Estimated by a model fitted to DFT

Within estimated hybrid DFT (HSE06), interstitial vanadium diffusion in yttrium aluminium garnet (Y3Al5O12) in #230 (garnet, net charge +5) is found to have a migration barrier of 1.43 eV.
Within estimated DFT (r2SCAN), Ca migration by the vacancy mechanism in SiC in F-43m (3C, on Si's site, paired with a vacancy of Si, charge -4) is found to have a migration barrier of 4.23 eV.
W_i diffusion in lanthanum aluminium oxide (LaAlO3) in #167 (rhombohedral, net charge +6) was studied in ML-predicted DFT (r2SCAN), where its migration barrier equals 3.54 eV.
Within ML-DFT (r2SCAN), Pt migration by the vacancy mechanism in Rh in Fm-3m (fcc, on Rh's site, paired with a vacancy of Rh) is found to have a migration barrier of 1.9 eV.